Machine-learning estimates (not simulated directly):

We ran ML-BEEF-vdW, on RPBE's structures on the (311) facet of Sc2InSnPd7Ru3 [Fd-3m, no. 227] and found that its BEEF-vdW oxygen adsorption energy E_ads is -0.89 eV.

We ran ML-RPBE on the (001) facet of Nb4Sb5 [I4/m, no. 87] and found that its RPBE-calculated hydrogen adsorption energy ΔE_H* is -0.05 eV.

We ran ML-RPBE on the (100) facet of MnCoIrSi [F-43m, no. 216] and found that its RPBE-calculated oxygen adsorption energy ΔE_O* is -0.31 eV.

When the (410) facet of Y2Ag6N7 [Fm-3m, no. 225] is calculated with ML-RPBE, the ΔE_ads(CH3) at the RPBE level is 0.40 eV.

We ran ML-RPBE on the (100) surface of Ba6LiCu2 [I4mm] and found that its RPBE-calculated nitrogen adsorption energy ΔE_N* is -1.13 eV.

When the (100) facet of Hf2Zr2Zn2CrMo [Cmmm, no. 65] is calculated with an ML model of the study of adsorption in HSE06+D4 (starting from r²SCAN's structures), the ΔE_ads of S (HSE06-D4) is -3.77 eV.

We ran an ML model of the study of adsorption in HSE06 (starting from r²SCAN+rVV10's structures) on the (001) surface of Ba2YScTe5 [Cmc21] and found that its CO adsorption energy (HSE06) is -0.46 eV.

We ran ML-r2SCAN on the (001) facet of MgZr5N6 [C2/m, no. 12] and found that its r²SCAN ΔE_ads(O) is -1.38 eV.

We ran an ML model of the study of adsorption in HSE06 (starting from r²SCAN's structures) on the (010) surface of ScWO4 [P2/c] and found that its E_ads(H) from HSE06 is 0.43 eV.

We ran ML-RPBE on the (001) facet of PdCoSc2 [Pmmn, no. 59] and found that its RPBE-calculated hydrogen adsorption energy ΔE_H* is -0.57 eV.

When the (001) facet of K3AuY4 [Pmmn, no. 59] is calculated with ML-r2SCAN, the r²SCAN ΔE_ads(H) is -0.57 eV.

We ran an ML model of the study of adsorption in HSE06+D4 (starting from r²SCAN's structures) on the (131) facet of KLiTiO3 [Cmcm, no. 63] and found that its ΔE_ads of C (HSE06-D4) is 4.67 eV.

When the (011) facet of PdGa [Pnma, no. 62] is calculated with ML-RPBE, the RPBE-calculated hydrogen adsorption energy ΔE_H* is 0.08 eV.

We ran ML-RPBE on the (001) facet of Cu3Ag2Au2 [C2/m, no. 12] and found that its RPBE-calculated nitrogen adsorption energy ΔE_N* is 2.31 eV.

When the (100) surface of Pd4S [P-421c] is calculated with ML-RPBE, the RPBE-calculated carbon adsorption energy ΔE_C* is 1.79 eV.

We ran ML-RPBE on the (110) facet of Zr3MnB7 [Cmcm, no. 63] and found that its RPBE-calculated hydrogen adsorption energy ΔE_H* is -0.85 eV.

When the (111) facet of Sm2Pd2Cd [P4/mbm, no. 127] is calculated with ML-RPBE, the RPBE-calculated sulfur adsorption energy ΔE_S* is -2.33 eV.

We ran an ML model of the study of adsorption in HSE06+D4 (starting from r²SCAN+rVV10's structures) on the (111) facet of Cs2P3 [Fmmm, no. 69] and found that its adsorption energy E_ads of CO calculated using HSE06 with the D4 dispersion correction is -0.28 eV.

We ran ML-RPBE on the (211) facet of SmTaB4 [Pbam, no. 55] and found that its ΔE_ads(OH) at the RPBE level is -1.89 eV.

We ran an ML model of the study of adsorption in HSE06+D4 (starting from r²SCAN's structures) on the (001) surface of BaFeB [P4/nmm] and found that its ΔE_ads of H (HSE06-D4) is -0.70 eV.

When the (001) facet of ErZnSi2 [P4/nmm, no. 129] is calculated with ML-BEEF-vdW, on RPBE's structures, the BEEF-vdW hydrogen adsorption energy E_ads is -0.29 eV.

When the (110) facet of NiIr2Se4 [Fd-3m, no. 227] is calculated with ML-RPBE, the ΔE_ads(CO) at the RPBE level is -1.58 eV.

When the (111) facet of CaIn2S4 [P2/m, no. 10] is calculated with an ML model of the study of adsorption in HSE06 (starting from r²SCAN's structures), the E_ads(O) from HSE06 is 1.96 eV.

When the (201) facet of ZnNiScO4 [C2/c, no. 15] is calculated with ML-BEEF-vdW, on RPBE's structures, the BEEF-vdW hydrogen adsorption energy E_ads is -1.45 eV.

When the (20-25) facet of CaMg3Bi3 [R-3, no. 148] is calculated with ML-RPBE, the RPBE-calculated oxygen adsorption energy ΔE_O* is -0.23 eV.

When the (20-1) surface of LiCuPu2O8 [P21] is calculated with ML-RPBE, the RPBE-calculated carbon adsorption energy ΔE_C* is 3.55 eV.

When the (001) facet of NiGe3P4 [I-42m, no. 121] is calculated with an ML model of the study of adsorption in HSE06 (starting from r²SCAN's structures), the E_ads(H) from HSE06 is -0.50 eV.

We ran an ML model of the study of adsorption in HSE06+D4 (starting from r²SCAN's structures) on the (112) facet of NbPtSi [Pnma, no. 62] and found that its ΔE_ads of H (HSE06-D4) is -0.78 eV.

When the (001) facet of Mg2RhPt [P4/mmm, no. 123] is calculated with ML-RPBE, the RPBE-calculated hydrogen adsorption energy ΔE_H* is -0.57 eV.

When the (110) facet of Hf6Ge [Iba2, no. 45] is calculated with ML-r2SCAN, the r²SCAN ΔE_ads(H) is -1.18 eV.

When the (40-1) facet of Sc2SnTe5 [C2/m, no. 12] is calculated with ML-RPBE, the RPBE-calculated sulfur adsorption energy ΔE_S* is -0.04 eV.

We ran an ML model of the study of adsorption in HSE06 (starting from r²SCAN's structures) on the (110) facet of Ag2MgSiS4 [I-4, no. 82] and found that its E_ads(H) from HSE06 is 0.95 eV.